* HfLaYON glass (28.1 at.% Hf, 7.5 at.% La, 6.3 at.% Y, 20.3 at.% O and 37.7 at.% N): ML-r2SCAN+rVV10 (remark: a learned potential made the glass) formation energy E_f -2.41 eV atom⁻¹
* amorphous Al49Ti26Ta17Zr8 oxide: ML-r2SCAN+rVV10 (remark: a learned potential made the glass) formation energy E_f -3.24 eV atom⁻¹
* germanium titanium yttrium lanthanum oxide glass (Ti/(Ge+Ti+Y+La) = 0.34, Y/(Ge+Ti+Y+La) = 0.17, La/(Ge+Ti+Y+La) = 0.08): ML-r2SCAN+rVV10 (remark: a learned potential made the glass) formation energy E_f -2.80 eV atom⁻¹
* titanium germanium yttrium silicon oxide glass (Ge/(Ti+Ge+Y+Si) = 0.28, Y/(Ti+Ge+Y+Si) = 0.19, Si/(Ti+Ge+Y+Si) = 0.18): ML-r2SCAN+rVV10 (remark: a learned potential made the glass) formation energy E_f -2.91 eV atom⁻¹
* aluminum germanium zirconium oxide glass (Ge/(Al+Ge+Zr) = 0.35, Zr/(Al+Ge+Zr) = 0.05): ML-r2SCAN+rVV10 (remark: a learned potential made the glass) formation energy E_f -2.66 eV atom⁻¹
* WSrON glass (24.6 at.% W, 3.7 at.% Sr, 60.3 at.% O and 11.5 at.% N): ML-r2SCAN+rVV10 (remark: a learned potential made the glass) formation energy E_f -2.17 eV atom⁻¹
* indium silicon germanium gallium oxide glass (Si/(In+Si+Ge+Ga) = 0.28, Ge/(In+Si+Ge+Ga) = 0.09, Ga/(In+Si+Ge+Ga) = 0.07): ML-r2SCAN+rVV10 (remark: a learned potential made the glass) formation energy E_f -2.15 eV atom⁻¹
* Ti–Ni–B glass (42 at.% Ti, 9 at.% Ni and 49 at.% B): ML-r²SCAN (remark: a learned potential made the glass) formation energy E_f -0.53 eV atom⁻¹
* amorphous W21Te40Se39: ML-r2SCAN+rVV10 (remark: a learned potential made the glass) formation energy E_f -0.22 eV atom⁻¹
* SiLaZrON glass (20.3 at.% Si, 8.7 at.% La, 7.2 at.% Zr, 55.5 at.% O and 8.3 at.% N): ML-r2SCAN+rVV10 (remark: a learned potential made the glass) formation energy E_f -3.05 eV atom⁻¹
* silicon boron zirconium oxide glass (B/(Si+B+Zr) = 0.12, Zr/(Si+B+Zr) = 0.06): ML-r2SCAN+rVV10 (remark: a learned potential made the glass) formation energy E_f -2.96 eV atom⁻¹
* Ag–As–Te–S glass (4 at.% Ag, 4 at.% As, 24 at.% Te and 68 at.% S): ML-r2SCAN+rVV10 (remark: a learned potential made the glass) formation energy E_f 0.13 eV atom⁻¹
* La–B–C glass (33 at.% La, 34 at.% B and 33 at.% C, mass density 2.679 g cm⁻³): ML-r2SCAN+rVV10 (remark: a learned potential made the glass) formation energy E_f -0.19 eV atom⁻¹
* lanthanum hafnium silicon oxide glass (Hf/(La+Hf+Si) = 0.32, Si/(La+Hf+Si) = 0.07): ML-r2SCAN+rVV10 (remark: a learned potential made the glass) formation energy E_f -3.71 eV atom⁻¹
* aluminum lanthanum oxide glass (Al0.58La0.42O1.5): ML-r2SCAN+rVV10 (remark: a learned potential made the glass) formation energy E_f -3.47 eV atom⁻¹
* titanium lanthanum yttrium oxide glass (La/(Ti+La+Y) = 0.4, Y/(Ti+La+Y) = 0.2): ML-r2SCAN+rVV10 (remark: a learned potential made the glass) formation energy E_f -3.66 eV atom⁻¹
* Ni–Co–B glass (52 at.% Ni, 17 at.% Co and 31 at.% B): ML-r²SCAN (remark: a learned potential made the glass) formation energy E_f -0.09 eV atom⁻¹
* amorphous Co44B32Zr16Fe8: ML-r²SCAN (remark: a learned potential made the glass) formation energy E_f -0.19 eV atom⁻¹
* amorphous Si37Nb37Fe26 oxide: ML-r2SCAN+rVV10 (remark: a learned potential made the glass) formation energy E_f -2.74 eV atom⁻¹
* zirconium hafnium barium oxide glass (Hf/(Zr+Hf+Ba) = 0.17, Ba/(Zr+Hf+Ba) = 0.14): ML-r2SCAN+rVV10 (remark: a learned potential made the glass) formation energy E_f -3.64 eV atom⁻¹
* SiAlON glass (23.4 at.% Si, 16.3 at.% Al, 38.6 at.% O and 21.7 at.% N): ML-r2SCAN+rVV10 (remark: a learned potential made the glass) formation energy E_f -2.30 eV atom⁻¹
* FeCoC glass (atomic ratio Fe:Co:C = 50:25:25): ML-r²SCAN (remark: a learned potential made the glass) formation energy E_f 0.22 eV atom⁻¹
* La-Y-O glass (cation ratio La:Y = 90:10): ML-r2SCAN+rVV10 (remark: a learned potential made the glass) formation energy E_f -3.66 eV atom⁻¹
* La–W–Sb–Se glass (42 at.% La, 25 at.% W, 10 at.% Sb and 23 at.% Se): ML-r2SCAN+rVV10 (remark: a learned potential made the glass) formation energy E_f -0.85 eV atom⁻¹
* amorphous Ge38Co33Fe29 oxide: ML-r2SCAN+rVV10 (remark: a learned potential made the glass) formation energy E_f -1.84 eV atom⁻¹
* amorphous Ni68Hf21Co11: ML-r²SCAN (remark: a learned potential made the glass) formation energy E_f -0.22 eV atom⁻¹
* amorphous W54Ta31Si15: ML-r²SCAN (remark: a learned potential made the glass) formation energy E_f 0.13 eV atom⁻¹
* Ga–S glass (13 at.% Ga and 87 at.% S): ML-r2SCAN+rVV10 (remark: a learned potential made the glass) formation energy E_f -0.12 eV atom⁻¹
* amorphous La55Zr37Ta8 oxide: ML-r2SCAN+rVV10 (remark: a learned potential made the glass) formation energy E_f -3.69 eV atom⁻¹
* phosphorus zinc hafnium silicon oxide glass (Zn/(P+Zn+Hf+Si) = 0.22, Hf/(P+Zn+Hf+Si) = 0.19, Si/(P+Zn+Hf+Si) = 0.15): ML-r2SCAN+rVV10 (remark: a learned potential made the glass) formation energy E_f -2.68 eV atom⁻¹
* Ge–Sb–Te–Se glass (35 at.% Ge, 26 at.% Sb, 15 at.% Te and 24 at.% Se): ML-r2SCAN+rVV10 (remark: a learned potential made the glass) formation energy E_f 0.00 eV atom⁻¹
* niobium silicon oxide glass (Si/(Nb+Si) = 0.2): ML-r2SCAN+rVV10 (remark: a learned potential made the glass) formation energy E_f -2.85 eV atom⁻¹